| Formula | Symmetry | Method | Result |
|---|---|---|---|
| Y2TcO5 | I4/m | ML-r2SCAN+rVV10 | K<sub>0</sub> 163 GPa |
| CoRuGaGe | F-43m | ML-r²SCAN | E<sub>form</sub> -0.16 eV/atom |